Estimates, from a fitted model

For each compound: ML-estimated energy gap [eV]; ML-estimated Debye temperature [K]; ML-estimated incompressibility [GPa]
Al1.6In0.4S3, 3.41, 323, 41
Zn0.9Mn0.1SiN2 (Pna21, no. 33), 3.99, 722, 210
In1.57Ga0.43HgSe4, 1.53, 178, 36
Ba2GdAlTe5, 1.52, 171, 32
CrCoSiS4, 1.06, 390, 69
Zn4Ge0.9Sn0.1S6Co0.005, 3.00, 315, 54
Sr2HfRuO6, 1.02, 443, 170
SrMnCl6 (R-3m, no. 166), 1.96, 204, 23
LiMg2ScSiO6, 6.67, 683, 120
Hg0.88Ge0.12S, 1.46, 157, 48
Ca2ZnMoO6, 2.73, 467, 140
Gd2GeZnO6, 5.27, 431, 160
Ca2Sb2Se3O2, 1.43, 223, 44
CdTbAgSe3, 1.73, 191, 52
In4GaSbS9, 2.15, 232, 37
Si3C0.1N3.9, 5.28, 984, 250